Surrogate-model predictions

Pm-3m BaMoO3(100) on Pm-3m Mg3NF3(100)
functional: estimated r2SCAN+rVV10
remark: this method failed a lab check: work of separation
interfacial work of separation: 3.19 J/m2

bcc Cr(100) deposited on hexagonal TaB2(10-11)
functional: estimated r2SCAN+rVV10
interfacial work of separation: 3.53 J/m2

R-3c Zr3O(10-11) on Im-3m Na(110)
functional: estimated r2SCAN+rVV10
interfacial work of separation: 1.07 J/m2

B20 PdGa(100) deposited on orthorhombic P2O5(100)
functional: estimated r2SCAN+rVV10
remark: this method failed a lab check: work of separation
interfacial work of separation: 0.27 J/m2